Approximate values from a learned model for known or invented materials (not first-principles results)

ML-r2SCAN+rVV10 run on CoAl(110) on TiAl-ended Ti3AlC(001) (antiperovskite structure) (remark: this method failed a lab check) finished: work of interfacial separation per unit area = 3.35 J m-2
ML-r2SCAN+rVV10 with HSE06 band edges run on InAlAs2 (I-42d), Lu on Al's site (remark: further charges may be stable) finished: ε(0/1-) − Ev = 2.09 eV
ML-r²SCAN run on Al1 Ca2 O6 Ta1 (No. 14) (remark: without LO-TO splitting) finished: top zone-centre optical mode = 849 1/cm
ML-r2SCAN+rVV10 run on amorphous 59ZrO2-41PbO (mol%) (remark: a learned potential made the glass) finished: formation energy per atom (E_form) = -2.85 eV/atom
ML-r²SCAN run on columbium (No. 229), rhodium dissolved at low concentration finished: solution energy relative to the elemental solute = -1.41 eV
ML-r2SCAN+D3 run on a-As36Se64 (remark: a learned potential made the glass) finished: predicted band gap excluding tail states = 1.68 eV
ML-r²SCAN run on As1 Ge2 O3 Zr3 (No. 59) finished: shear modulus of elasticity = 75 GPa
ML-HSE06 + spin-orbit coupling run on In0.25Ga0.75As0.4375P0.5625/In0.3125Al0.6875As0.5Sb0.5 on GaAs(001) (remark: this method failed a lab check) finished: ΔEv (In0.25Ga0.75As0.4375P0.5625 relative to In0.3125Al0.6875As0.5Sb0.5) = -0.71 eV
ML-r²SCAN run on Mg2 Nb1 O6 Tb1 (No. 87) (remark: without LO-TO splitting) finished: top zone-centre optical mode = 792 1/cm
ML-HSE06 + spin-orbit coupling run on Ge/GaAs1−xSbx (x = 0.5625) on a (001) In0.625Al0.375As substrate (remark: this method failed a lab check) finished: ΔEc (GaAs0.4375Sb0.5625 relative to Ge) = 0.34 eV
ML-r²SCAN run on BaAu2Zn5 (Immm) finished: Drude plasma energy ħΩ_p = 5.30 eV
ML-r2SCAN+rVV10 with HSE06 band edges run on Cu2GeMgTe4 (I-42m, tetragonal), neodymium-on-copper substitution (remark: further charges may be stable; 4f levels left out) finished: ε(1+/0) − Ev = 0.59 eV
ML-r²SCAN run on As4 In5 P1 (No. 8), temperature: 300 finished: mean κ_lat at 300 K with no phonon–isotope scattering (r2SCAN phonon BTE) = 24.7 W/(m K)
ML-r²SCAN run on Lu2 O6 Se1 Zr2 (No. 4), temperature: 300 finished: mean κ_lat at 300 K with no phonon–isotope scattering (r2SCAN phonon BTE) = 4.5 W/(m K)
ML-r²SCAN run on C1 Hf1 In1 Nb1 (No. 187), (0001) surface plane finished: γ_surf = 1.87 J m-2
ML-r2SCAN+rVV10 with HSE06 band edges run on monolayer HfS2 in contact with Ir(100) (remark: this method failed a lab check) finished: φBn = 0.67 eV
ML-r2SCAN with HSE06 band edges run on Mo2B contact to diamond(110) (remark: this method failed a lab check) finished: φBn = 4.25 eV
ML-HSE06 + spin-orbit coupling run on GaAs1−xSbx (x = 0.0625)/Si0.21875Ge0.6875Sn0.09375 on a (001) GaAs substrate (remark: this method failed a lab check) finished: ΔEv (GaAs0.9375Sb0.0625 relative to Si0.21875Ge0.6875Sn0.09375) = -0.46 eV
ML-r²SCAN run on Ca2 Mg1 Ru1 (No. 123) finished: Drude plasma energy ħΩ_p = 4.40 eV
ML-r2SCAN+rVV10 with HSE06 band edges run on Cu1 Ge1 La3 Se7 (No. 173), Sc(La) (remark: further charges may be stable) finished: ε(1+/0) − Ev = 0.07 eV
ML-r2SCAN+rVV10 run on Au1 Sb2 Y1 (No. 129), Au_Sb–Sb_Au double antisite, charge: 0 finished: antisite pair formation energy (nearby sites) = 1.85 eV
ML-r2SCAN+U run on Ba1 Co3 O13 P3 (No. 11) finished: conduction-band effective mass = 13.6 m_e
ML-HSE run on O12 Ru2 Sc4 Sn3 (No. 12) finished: predicted bandgap energy = 1.65 eV
ML-r2SCAN with HSE06 band edges run on Hf3Ge2 contact to GaN(000-1) (remark: this method failed a lab check) finished: φBn = 0.93 eV
ML-r²SCAN run on Bi1 Cu1 Hf1 S4 (No. 74) finished: predicted bandgap energy = 0.58 eV
ML-HSE run on Cs6 Ga1 Sb4 Tl1 (No. 2), (102) surface plane, from the bulk band edges finished: ionisation energy = 2.64 eV
ML-r2SCAN+rVV10 with HSE06 band edges run on cubic TiN(100) contact on zircon-type ZrSiO4(100) (remark: this method failed a lab check) finished: φBn = 1.25 eV
ML-r2SCAN+rVV10 run on interface between Ni(111) and TiSi-ended Ti5Si3(10−11) (remark: this method failed a lab check) finished: work of interfacial separation per unit area = 4.12 J m-2
ML-r2SCAN with HSE06 band edges run on ScGeH3CO3 (R-3), C on Sc's site (remark: further charges may be stable) finished: ε(0/1-) − Ev = 3.23 eV
ML-r²SCAN run on amorphous 70Al2O3-30Sc2O3 (mol%) (remark: a learned potential made the glass) finished: predicted band gap including tail states = 4.16 eV
ML-r2SCAN+rVV10 run on a-Si0.53B0.35Ca0.12O1.326N0.253 (remark: a learned potential made the glass) finished: Young's modulus E = 67 GPa
ML-r2SCAN with HSE06's shift run on amorphous Al54Si40Zr6 oxide (remark: a learned potential made the glass; this method failed a lab check) finished: predicted Tauc band gap = 5.81 eV